Values estimated by a neural network for real and hypothetical materials

ML-r2SCAN+U run on TiPdO4 (space group P-421m) finished: predicted band gap = 0.72 eV
ML-HSE06 run on trigonal Ba10Ho2Sn3I10 (space group P3m1) (remark: 4f levels left out) finished: predicted band gap = 0.07 eV
ML-r2SCAN+rVV10 run on Ta3Mg metallic glass (remark: a learned potential made the glass) finished: Young's modulus = 105 GPa
ML-r²SCAN run on Cr3Mo/a-ZrO2 stack (remark: a learned potential made the glass) finished: unrelaxed work of separation = 3.18 J/m²
ML-HSE06+SOC run on In0.3125Al0.1875Ga0.5Sb/InxAl1−xSb (x = 0.25) heterostructure, (001) orientation, at the in-plane lattice constant of InP (remark: this method failed a lab check) finished: electron barrier from the first layer into the second = 0.02 eV
ML-HSE06+SOC run on cadmium sulfide/Al0.3125Ga0.6875As0.75Sb0.25 heterostructure, (001) orientation, at the in-plane lattice constant of InAs0.625P0.375 (remark: this method failed a lab check) finished: hole barrier from the first layer into the second = -1.54 eV
ML-r2SCAN+rVV10 run on Cs4NaLiSc2H12 (space group P21), at 300 K finished: isotopically pure lattice thermal conductivity = 1.25 W/(m K)
ML-GGA-PBEsol run on monoclinic Zr6C2ON3 (space group C2/m), (110) face finished: surface energy = 2.24 J/m2